Ca3In10Si3As11P5 (C2, monoclinic), at 300 K; ML-DFT (r2SCAN); isotopically pure κ_ph 1.2 W/(m K)